Machine-learning estimates, not calculations

o-HfO₂ (space group Pca2₁, No. 29), F-Mg pair (Fᵢ–Mg_Hf) by ML-estimated hybrid DFT (HSE06) => binding energy of the complex for Fermi level at the host's own trapped hole's level (> 0 is attractive) -0.26 eV
CSi (space group F4̄3m, No. 216), N hopping between interstitial positions, 3C, singly negative by estimated DFT (r2SCAN) => migration barrier 2.1 eV
α-Al2O3 (space group R-3c), Sc on Al's site next to Y on Al's site by surrogate hybrid DFT (HSE06) => binding energy of the complex for neutral defects (> 0 is attractive) 0.11 eV
monoclinic ZrO2 (space group P21/c), Ti on Zr's site next to interstitial vanadium (V, which isn't a vacancy) by estimated hybrid DFT (HSE06) => binding energy of the complex for Ti_Zr⁺ + vanadiumᵢ³⁺ ⇌ (Ti_Zr-vanadiumᵢ)⁴⁺ (> 0 is attractive) 0.2 eV